Calculated results with some random noise added

Task: estimate the approximate HSE result for the complex formed by Ti substituting for Zr and Mg substituting for Zr in m-zirconium oxide (remark: the host may rearrange around Mg_Zr–Ti_Zr(+1); the host may rearrange around Mg_Zr(+1)).
Answer: Eb for Mg_Zr^• + Ti_Zr^× -> (Mg_Zr-Ti_Zr)^• (positive if bound) -0.26 eV